# Output of a DFT surrogate for possibly hypothetical materials (not simulated directly)

Cd<sub>0.4375</sub>Zn<sub>0.5625</sub>Se–AlSb heterointerface, coherently strained to (001)-oriented In<sub>0.625</sub>Al<sub>0.375</sub>As
functional: ML-HSE06+SOC
remark: this method failed a lab check
band offset VBM(Zn<sub>0.5625</sub>Cd<sub>0.4375</sub>Se) − VBM(AlSb): -1.3 eV

InP/In0.625Al0.375As0.5625P0.4375 on GaAs(001)
functional: ML-HSE06+SOC
remark: this method failed a lab check
band offset VBM(InP) − VBM(In<sub>0.625</sub>Al<sub>0.375</sub>As<sub>0.5625</sub>P<sub>0.4375</sub>): -0.1 eV

GaSb–Hg<sub>0.4375</sub>Cd<sub>0.125</sub>Mg<sub>0.4375</sub>S<sub>0.75</sub>Se<sub>0.25</sub> heterointerface, coherently strained to (110)-oriented GaSb
functional: ML-HSE06+SOC
remark: this method failed a lab check
band offset VBM(GaSb) − VBM(Hg<sub>0.4375</sub>Cd<sub>0.125</sub>Mg<sub>0.4375</sub>S<sub>0.75</sub>Se<sub>0.25</sub>): 1.6 eV

Ga<sub>0.375</sub>In<sub>0.625</sub>As–Al<sub>0.625</sub>Ga<sub>0.375</sub>As<sub>0.125</sub>Sb<sub>0.875</sub> heterointerface, coherently strained to (001)-oriented InP
functional: ML-HSE06+SOC
remark: this method failed a lab check
band offset VBM(In<sub>0.625</sub>Ga<sub>0.375</sub>As) − VBM(Al<sub>0.625</sub>Ga<sub>0.375</sub>As<sub>0.125</sub>Sb<sub>0.875</sub>): -0.5 eV

GaSb<sub>0.3125</sub>As<sub>0.6875</sub>–GaP<sub>0.125</sub>As<sub>0.875</sub> heterointerface, coherently strained to (110)-oriented InP
functional: ML-HSE06+SOC
remark: this method failed a lab check
band offset VBM(GaAs<sub>0.6875</sub>Sb<sub>0.3125</sub>) − VBM(GaAs<sub>0.875</sub>P<sub>0.125</sub>): 0.2 eV

In<sub>0.125</sub>Al<sub>0.875</sub>As<sub>0.5</sub>P<sub>0.5</sub>–In<sub>0.3125</sub>Al<sub>0.5625</sub>Ga<sub>0.125</sub>P heterointerface, coherently strained to (001)-oriented GaAs
functional: ML-HSE06+SOC
remark: this method failed a lab check
band offset VBM(In<sub>0.125</sub>Al<sub>0.875</sub>As<sub>0.5</sub>P<sub>0.5</sub>) − VBM(In<sub>0.3125</sub>Al<sub>0.5625</sub>Ga<sub>0.125</sub>P): 0.1 eV

Cd<sub>0.75</sub>Zn<sub>0.25</sub>Se–Cd<sub>0.6875</sub>Zn<sub>0.3125</sub>Se heterointerface, coherently strained to (001)-oriented GaSb
functional: ML-HSE06+SOC
remark: this method failed a lab check
band offset VBM(Zn<sub>0.25</sub>Cd<sub>0.75</sub>Se) − VBM(Zn<sub>0.3125</sub>Cd<sub>0.6875</sub>Se): 0.0 eV

In<sub>0.6875</sub>Ga<sub>0.3125</sub>As<sub>0.5625</sub>P<sub>0.4375</sub>–AlP<sub>0.1875</sub>As<sub>0.8125</sub> heterointerface, coherently strained to (110)-oriented InP
functional: ML-HSE06+SOC
remark: this method failed a lab check
band offset VBM(In<sub>0.6875</sub>Ga<sub>0.3125</sub>As<sub>0.5625</sub>P<sub>0.4375</sub>) − VBM(AlAs<sub>0.8125</sub>P<sub>0.1875</sub>): 0.3 eV

Zn0.5Cd0.5Se/ZnS0.5Se0.5 on GaAs(001)
functional: ML-HSE06+SOC
remark: this method failed a lab check
band offset VBM(Zn<sub>0.5</sub>Cd<sub>0.5</sub>Se) − VBM(ZnS<sub>0.5</sub>Se<sub>0.5</sub>): 0.3 eV

InAs–In<sub>0.6875</sub>Ga<sub>0.3125</sub>As<sub>0.6875</sub>Sb<sub>0.3125</sub> heterointerface, coherently strained to (001)-oriented InP
functional: ML-HSE06+SOC
remark: this method failed a lab check
band offset VBM(InAs) − VBM(In<sub>0.6875</sub>Ga<sub>0.3125</sub>As<sub>0.6875</sub>Sb<sub>0.3125</sub>): -0.3 eV

CdTe–Hg<sub>0.375</sub>Cd<sub>0.625</sub>S<sub>0.25</sub>Te<sub>0.75</sub> heterointerface, coherently strained to (110)-oriented MgSe<sub>0.1875</sub>Te<sub>0.8125</sub>
functional: ML-HSE06+SOC
remark: this method failed a lab check
band offset VBM(CdTe) − VBM(Hg<sub>0.375</sub>Cd<sub>0.625</sub>S<sub>0.25</sub>Te<sub>0.75</sub>): 0.1 eV

Al<sub>0.125</sub>In<sub>0.875</sub>As–In<sub>0.1875</sub>Al<sub>0.8125</sub>As<sub>0.6875</sub>Sb<sub>0.3125</sub> heterointerface, coherently strained to (001)-oriented InP
functional: ML-HSE06+SOC
remark: this method failed a lab check
band offset VBM(In<sub>0.875</sub>Al<sub>0.125</sub>As) − VBM(In<sub>0.1875</sub>Al<sub>0.8125</sub>As<sub>0.6875</sub>Sb<sub>0.3125</sub>): 0.1 eV

In<sub>0.1875</sub>Ga<sub>0.8125</sub>As<sub>0.25</sub>Sb<sub>0.75</sub>–InAs heterointerface, coherently strained to (001)-oriented InP
functional: ML-HSE06+SOC
remark: this method failed a lab check
band offset VBM(In<sub>0.1875</sub>Ga<sub>0.8125</sub>As<sub>0.25</sub>Sb<sub>0.75</sub>) − VBM(InAs): 0.6 eV

Ga<sub>0.5</sub>In<sub>0.5</sub>As–In<sub>0.125</sub>Al<sub>0.8125</sub>Ga<sub>0.0625</sub>P heterointerface, coherently strained to (001)-oriented InAs<sub>0.625</sub>P<sub>0.375</sub>
functional: ML-HSE06+SOC
remark: this method failed a lab check
band offset VBM(In<sub>0.5</sub>Ga<sub>0.5</sub>As) − VBM(In<sub>0.125</sub>Al<sub>0.8125</sub>Ga<sub>0.0625</sub>P): 0.5 eV

Al<sub>0.5</sub>In<sub>0.5</sub>As–In<sub>0.3125</sub>Al<sub>0.6875</sub>As<sub>0.5</sub>Sb<sub>0.5</sub> heterointerface, coherently strained to (001)-oriented InAs
functional: ML-HSE06+SOC
remark: this method failed a lab check
band offset VBM(In<sub>0.5</sub>Al<sub>0.5</sub>As) − VBM(In<sub>0.3125</sub>Al<sub>0.6875</sub>As<sub>0.5</sub>Sb<sub>0.5</sub>): -0.2 eV

Ga<sub>0.75</sub>Al<sub>0.25</sub>N–Ga<sub>0.875</sub>In<sub>0.125</sub>N heterointerface, coherently strained to (0001)-oriented GaN
functional: ML-HSE06+SOC
remark: this method failed a lab check
band offset VBM(Al<sub>0.25</sub>Ga<sub>0.75</sub>N) − VBM(In<sub>0.125</sub>Ga<sub>0.875</sub>N): -0.3 eV

In0.25Al0.75P/Zn0.75Mg0.25S on Zn0.625Mg0.375Se(001)
functional: ML-HSE06+SOC
remark: this method failed a lab check
band offset VBM(In<sub>0.25</sub>Al<sub>0.75</sub>P) − VBM(Zn<sub>0.75</sub>Mg<sub>0.25</sub>S): 0.9 eV

Hg0.4375Cd0.5625S/ZnS0.5Se0.4375Te0.0625 on Si0.25Ge0.75(001)
functional: ML-HSE06+SOC
remark: this method failed a lab check
band offset VBM(Hg<sub>0.4375</sub>Cd<sub>0.5625</sub>S) − VBM(ZnS<sub>0.5</sub>Se<sub>0.4375</sub>Te<sub>0.0625</sub>): -0.2 eV

CdSe<sub>0.8125</sub>S<sub>0.1875</sub>–MgSe heterointerface, coherently strained to (110)-oriented GaSb
functional: ML-HSE06+SOC
remark: this method failed a lab check
band offset VBM(CdS<sub>0.1875</sub>Se<sub>0.8125</sub>) − VBM(MgSe): 0.7 eV

In<sub>0.125</sub>Al<sub>0.5625</sub>Ga<sub>0.3125</sub>As–AlP heterointerface, coherently strained to (110)-oriented GaP<sub>0.8125</sub>Sb<sub>0.1875</sub>
functional: ML-HSE06+SOC
remark: this method failed a lab check
band offset VBM(In<sub>0.125</sub>Al<sub>0.5625</sub>Ga<sub>0.3125</sub>As) − VBM(AlP): 0.9 eV

GaN–Zn<sub>0.9375</sub>Cd<sub>0.0625</sub>O heterointerface, coherently strained to (10−10)-oriented GaN
functional: ML-HSE06+SOC
remark: this method failed a lab check
band offset VBM(GaN) − VBM(Cd<sub>0.0625</sub>Zn<sub>0.9375</sub>O): -0.1 eV

Ge–In<sub>0.375</sub>Al<sub>0.4375</sub>Ga<sub>0.1875</sub>P heterointerface, coherently strained to (110)-oriented Ge
functional: ML-HSE06+SOC
remark: this method failed a lab check
band offset VBM(Ge) − VBM(In<sub>0.375</sub>Al<sub>0.4375</sub>Ga<sub>0.1875</sub>P): 1.3 eV

Al0.3125Ga0.6875Sb/GaSb on GaP0.375Sb0.625(001)
functional: ML-HSE06+SOC
remark: this method failed a lab check
band offset VBM(Al<sub>0.3125</sub>Ga<sub>0.6875</sub>Sb) − VBM(GaSb): -0.1 eV

In0.6875Ga0.3125As/In0.8125Al0.1875P0.6875Sb0.3125 on InP(001)
functional: ML-HSE06+SOC
remark: this method failed a lab check
band offset VBM(In<sub>0.6875</sub>Ga<sub>0.3125</sub>As) − VBM(In<sub>0.8125</sub>Al<sub>0.1875</sub>P<sub>0.6875</sub>Sb<sub>0.3125</sub>): -0.1 eV